Predictions of a model fitted to DFT:

[ML-DFT (r2SCAN)] non-crystalline silicon magnesium yttrium boron oxynitride (Mg/(Si+Mg+Y+B) = 0.17, Y/(Si+Mg+Y+B) = 0.11, B/(Si+Mg+Y+B) = 0.1, N/(N+O) = 0.47) (remark: a learned potential made the glass): ε(0) = 9
[ML-DFT (r2SCAN)] non-crystalline Ag0.15Ge0.18Sb0.23Se0.44 (remark: a learned potential made the glass): ε(0) = 25
[ML-DFT (r2SCAN)] non-crystalline La0.38Ta0.27Ti0.22Ge0.13O1.94 (remark: a learned potential made the glass): ε(0) = 20
[ML-DFT (r2SCAN)] amorphous Ca58Zr42 oxide (remark: a learned potential made the glass): ε(0) = 17